Machine-learning estimates, not calculations

surrogate r2SCAN+rVV10 predicts that CuAu(101) deposited on trigonal silica(10-11) (remark: this method failed a lab check: work of separation) has a work of separation of 1.71 J/m². surrogate r2SCAN+rVV10 gives Ir3Si4(100) deposited on hafnium triselenide (101) (remark: this method failed a lab check: work of separation) a work of separation of 1.4 J/m². surrogate r2SCAN+rVV10 gives Pt2Ge(11-21) deposited on Pt3Si(11-1) a work of separation of 2.94 J/m². surrogate r2SCAN+rVV10 gives V6Si5(011) deposited on ditungsten carbide (101) a work of separation of 4.83 J/m².